Estimated by a model fitted to DFT

When a complex of substitutional Hf on the Al sublattice and interstitial N in alpha-Al2O3 (R-3c) is calculated with ML-HSE06, the complex binding energy for total charge -2 is 0.86 eV.
When the first-neighbour pair formed by C at an interstitial site and the Na_Cd substitutional defect in sphalerite-type CdTe is calculated with estimated HSE06, the binding energy, neutral complex from neutral partners is 1.11 eV.
When a single Zr atom replacing Si immediately neighbouring the Nb_Si substitutional defect in alpha-quartz SiO2 (P3221) is calculated with ML-HSE06, the binding energy (attraction positive) for Nb_Si(0) + Zr_Si(0) → Nb_Si–Zr_Si(0) is 0.25 eV.
When a nearest-neighbor pair of a Sr_Hf substitution and aluminum in place of one hafnium atom in HfZrO4 (Pc) (an ordered alloy) is calculated with ML-estimated HSE06, the binding energy (positive if they attract) (between neutral defects) is 1.42 eV.
When the C_O substitutional defect in the first coordination shell of Ca substituting for Ge in rutile GeO2 is calculated with ML-estimated HSE06, the binding energy (attraction positive) for C_O(-1) + Ca_Ge(-2) → C_O–Ca_Ge(-3) is -1.45 eV.
We ran estimated HSE06 on Ga on the Mg site paired with Sc in place of one Mg atom in periclase (MgO) and found that its fixed-charge binding energy (q = +2) is -0.41 eV.
When a vacancy of Si next to interstitial K in 4H-SiC is calculated with ML-estimated HSE06, the reaction energy gain for v_Si(-1) + K_i(+1) → v_Si–K_i(0) is 2 eV.
We ran ML-estimated HSE06 on interstitial Ni beside a Se atom occupying a N site in wurtzite GaN and found that its binding energy (positive if they attract) (between neutral defects) is 0.09 eV.
When a single O interstitial directly beside Bi substituting for Ge in germanium is calculated with ML-HSE06, the complex binding energy for total charge +1 is 0.01 eV.
When a single W atom replacing Zn in the first coordination shell of Mg substituting for Zn in InGaZnO4 (P2/m) (an ordered alloy) is calculated with ML-predicted HSE06, the binding energy when E_F lies at the conduction band's bottom is 0 eV.
When substitutional Hf on the Si site and a single F atom replacing O on neighbouring sites in Si2N2O (Cmc21) is calculated with ML-estimated HSE06, the charge-neutral pair binding energy is 0.79 eV.
When the nearest-neighbour configuration of the Li interstitial and the Sb_Sr substitutional defect in tetragonal SrTiO3 (I4/mcm) is calculated with surrogate HSE06, the fixed-charge binding energy (q = +2) is 0.18 eV.
When the Re-on-Ga substitution immediately neighbouring Ge substituting for Ga in zinc-blende GaAs (F-43m) is calculated with ML-HSE06, the binding energy, neutral complex from neutral partners is 0.41 eV.
We ran ML-estimated HSE06 on a nearest-neighbor pair of zinc substituting for zirconium and substitutional carbon on the zirconium sublattice in monoclinic ZrO2 and found that its binding energy of the pair in charge state +3 is 1.11 eV.
We ran surrogate HSE06 on the Be_Al-Ni_Al pair in B3 AlAs and found that its pair binding energy for a Fermi level at mid-gap is -0.32 eV.
When the F_O substitutional defect next to As at a site normally held by O in zircon-type HfSiO4 is calculated with ML-HSE06, the stabilization energy of the pair in As_O(+1) + F_O(+1) → As_O–F_O(+2) is 0.2 eV.
We ran surrogate HSE06 on a nearest-neighbor pair of an extra, interstitial N atom and Li replacing an Al atom in wurtzite AlN (P63mc) and found that its fixed-charge binding energy (q = +3) is 2.9 eV.
We ran ML-predicted HSE06 on a Mg_Hf substitution next to tungsten at a hafnium site in polar orthorhombic HfO2 and found that its binding energy associated with Mg_Hf(-2) + W_Hf(-6) → Mg_Hf–W_Hf(-8) is -1.34 eV.
When In on Ga's site next to W on Ga's site in beta-Ga2O3 is calculated with ML-estimated HSE06, the binding energy at E_F = the host's own trapped hole's level is -0.05 eV.
We ran ML-estimated HSE06 on the nearest-neighbour pair of Ni at an interstitial site and Re occupying one In site in cubic In2O3 and found that its binding energy (positive if they attract) (Re_In(+1) + Ni_i(+1) → Re_In–Ni_i(+2)) is 0.2 eV.
When Cd on W's site next to Hf on W's site in 2H-WS2 (P63/mmc) is calculated with estimated HSE06, the binding energy when E_F lies at the valence band's top is 0.65 eV.
We ran ML-HSE06 on the nearest-neighbour configuration of the C_Si substitutional defect and one O atom in place of a host Si atom in silicon and found that its binding energy (positive if they attract) (between neutral defects) is 1.15 eV.
We ran estimated HSE06 on the N_As-Sn_In complex in CuAu-I ordered InGaAs2 (an ordered alloy) and found that its binding energy for E_F pinned at mid-gap is -0.16 eV.
When a complex of sodium substituting for zinc and silicon replacing an oxygen atom in wurtzite ZnO is calculated with surrogate HSE06, the binding energy (attraction positive) for Na_Zn(-1) + Si_O(+4) + 2 h⁺ → Na_Zn–Si_O(+5) is 4.61 eV.
When Sb replacing a Mo atom beside a Li atom occupying a Mo site in 2H-MoS2 (P63/mmc) is calculated with ML-estimated HSE06, the binding energy (positive if they attract) (Li_Mo(0) + Sb_Mo(-1) → Li_Mo–Sb_Mo(-1)) is 0.47 eV.
We ran ML-predicted HSE06 on the Se_N-Zn_B pair in BN (F-43m) and found that its binding energy (positive if they attract) (Se_N(+1) + Zn_B(0) → Se_N–Zn_B(+1)) is 0.56 eV.